Surrogate-model predictions

surrogate HSE gives a pair made of a substitutional F impurity at the O site and Cu in an interstitial position (F_O–Cuᵢ) in m-HfO₂ a complex binding energy for F_O• + Cuᵢ• -> (F_O-Cuᵢ)•• (positive if bound) of -0.09 eV.
ML-predicted HSE predicts that Be on Al's site next to Ti on Al's site in alpha-Al2O3 [R-3c] has a complex binding energy for Be_Al′ + Ti_Al• -> (Be_Al-Ti_Al)× (positive if bound) of 0.77 eV.
estimated HSE predicts that a pair made of a substitutional Fe impurity at the Hf site and a substitutional P impurity at the Zr site (FeHf–PZr) in ordered Hf₀.₅Zr₀.₅O₂ [No. 7] (alloy with ordered site occupancy) has a complex binding energy for EF = Ev + Eg/2 (positive if bound) of 0.4 eV.
ML-predicted HSE predicts that Fe on Zn's site next to interstitial Be in wurtzite ZnO [P63mc] has a complex binding energy for n-type limit, EF = Ec (positive if bound) of 0.28 eV.
estimated HSE gives interstitial Pd (Pdᵢ) diffusion in rutile TiO₂ (q=0) a migration barrier of 0.79 eV.
surrogate HSE predicts that Al on Si's site next to Zn on Si's site in diamond cubic Si [Fd-3m] has a complex binding energy for Al_Si′ + Zn_Si• -> (Al_Si-Zn_Si)× (positive if bound) of 1.16 eV.
surrogate HSE gives Br on O's site next to C on O's site in alpha-quartz SiO2 [P3221] (remark: shallow levels aren't counted) a trap level Et − Ev (−3/−1) of 7.67 eV.
surrogate HSE gives Al on Ga's site next to interstitial Cu in wurtzite GaN [P63mc] a complex binding energy for n-type limit, EF = Ec (positive if bound) of 0.14 eV.
ML-estimated HSE gives As on N's site next to Y on Al's site in wurtzite AlN [P63mc] a complex binding energy for As_N•• + Y_Al× -> (As_N-Y_Al)•• (positive if bound) of 0.56 eV.
surrogate HSE gives Zn on Ge's site next to interstitial K in diamond-cubic Ge [Fd-3m] a complex binding energy for EF = Ev + Eg/2 (positive if bound) of 0.71 eV.
surrogate HSE gives a pair made of a substitutional Te impurity at the O site and Cr in an interstitial position (Te_O–Crᵢ) in zircon-type ZrSiO₄ a complex binding energy for Te_O× + Crᵢ′′ -> (Te_O-Crᵢ)′′ (positive if bound) of 0.85 eV.
surrogate HSE predicts that a pair made of a substitutional S impurity at the O site and Cr in an interstitial position (S_O–Crᵢ) in cubic In₂O₃ (remark: shallow levels aren't counted) has a trap depth Ec − Et (0/+1) of 0.13 eV.
surrogate HSE gives a pair made of a vacant O site and Mn in an interstitial position (Va_O–Mnᵢ) in cubic Sc₂O₃ [No. 206] a complex binding energy for Va_O′ + Mnᵢ′ -> (Va_O-Mnᵢ)′′ (positive if bound) of 0.9 eV.
ML-estimated HSE gives P migration by the vacancy mechanism in BeO [P63mc] (wurtzite, on Be's site, paired with a vacancy of Be, charge -1) a migration barrier of 2.57 eV.
ML-estimated HSE predicts that a pair made of Cr in an interstitial position and vanadium in an interstitial position in c-BN has a complex binding energy for Crᵢ× + vanadiumᵢ′ -> (Crᵢ-vanadiumᵢ)′ (positive if bound) of 2.48 eV.
ML-predicted HSE predicts that a pair made of a substitutional Sn impurity at the Si site and a substitutional Sn impurity at the Si site (SnSi–SnSi) in beta-Si₃N₄ [No. 176] (remark: shallow levels aren't counted) has a trap level Et − Ev (−2/0) of 4.11 eV.